Machine-learning estimates for materials that may not exist (not calculations):

| formula | space group | method | density ρ [g cm⁻³] |
|---|---|---|---|
| Ti3CoIn2 | P4/mmm | ML-r²SCAN | 6.94 |